# Values estimated by a neural network for real and hypothetical materials (not simulated directly)

compound  symmetry  case  functional  remark  result
crystalline Ta₃Ni gate electrode on alumina  -  -  ML-r²SCAN  a learned potential made the glass  unrelaxed work of separation 3.27 J/m²
orthorhombic Au₂Sr₃As (010) surface  Cmmm  -  ML-r²SCAN  -  surface energy 0.50 J/m2
TcBe gate electrode on alumina  -  -  ML-r²SCAN  a learned potential made the glass; this method failed a lab check  effective work function 4.09 eV
Cs3Rb2AuBi2  R-3m  V on Bi's site  ML-DD-RSH-CAM  further charges may be stable  transition level above valence band (+1/0) 0.45 eV
monoclinic CdAg₂SiTe₂Se₂  C2  Tb_Cd defect  ML-r2SCAN+rVV10 with HSE06 band edges  further charges may be stable; 4f levels left out  transition level above valence band (+1/0) 1.28 eV
trigonal NiYIO₆  P312  V_O⁰ defect, O-rich  ML-r²SCAN  -  formation energy 2.31 eV
tetragonal Pt₄PdNi₄  I4/mmm  -  ML-r²SCAN  -  estimated band gap 0.00 eV
monoclinic NbK₅O₅  C2/c  -  ML-HSE06  -  electronic permittivity 2.62
solid solution of gallium in aluminum at a temperature of 500 K  -  -  ML-r²SCAN  -  free energy of segregation to grain boundaries -0.24 eV
GaAs₁₋ₓPₓ (x = 0.1875)/AlₓGa₁₋ₓAs (x = 0.5), coherently strained to (001)-oriented GaAs  -  -  ML-HSE06+SOC  this method failed a lab check  electron barrier from the first layer into the second 0.25 eV
monoclinic Bi₂Pt  P2₁/c  -  ML-r²SCAN  -  plasma energy in r2SCAN 2.42 eV
Cd5SeS4  R3m  interstitial H  ML-DD-RSH-CAM  further charges may be stable  transition level above valence band (0/-1) 2.31 eV
orthorhombic Bi₄Te₇AsPt₂  Pmma  V_Te⁰ defect, Te-rich  ML-r2SCAN+rVV10  -  formation energy 1.18 eV
monoclinic AlScCl₆  C2  -  ML-HSE06  -  estimated band gap 5.13 eV
B16SbAs8P7  I-4  -  ML-r²SCAN  -  estimated band gap 1.24 eV
MoW gate electrode on alumina, interfacial oxygen 2 nm⁻²  -  -  ML-r²SCAN  a learned potential made the glass; this method failed a lab check  effective work function 4.21 eV
tetragonal In₈Ge  I4/mmm  -  ML-r²SCAN  -  shear modulus 5.8 GPa
orthorhombic Cd₄SeS₃  Pmn2₁  In_Cd defect  ML-r2SCAN+rVV10 with HSE06 band edges  further charges may be stable  transition level above valence band (+1/0) 2.00 eV
triclinic Ba₄P₆O₁₉  P1̄  Baᵢ defect, in the growth that favours it most  ML-r2SCAN with HSE06 band edges  further charges may be stable  formation energy with Fermi level in mid gap 3.76 eV
W₈₂In₁₂Ge₆ metallic glass  -  -  ML-r2SCAN+rVV10  a learned potential made the glass  formation energy 0.47 eV/atom
orthorhombic AsHfFeO₆  P2₁2₁2  -  ML-r²SCAN  -  bulk modulus 202 GPa
trigonal ZnAlLa₁₄Si₅Ge₃  P3̄m1  -  ML-r²SCAN  -  shear modulus 25.7 GPa
monoclinic Rh₃Pt₉Co₄  P2₁  -  ML-r²SCAN  -  estimated band gap 0.00 eV
palladium(111) on top of rhombohedral oxyfluoride-structured yttrium oxyfluoride (0001)  -  -  ML-r2SCAN+rVV10  this method failed a lab check  work of separation 0.59 J/m²